Surrogate-model predictions

Within estimated DFT-HSE06, Ba on Cd's site next to interstitial vanadium (V, which isn't a vacancy) in zinc-blende CdTe (space group F-43m) is found to have an E_bind (energy cost of separating the pair) for Ba_Cd[0] + vanadium_i[2+] -> (Ba_Cd-vanadium_i)[2+] of 0.11 eV.
Within ML-predicted HSE06, Ti in place of one Si atom next to interstitial Be in 4H-SiC is found to have a neutral binding energy of 0.79 eV.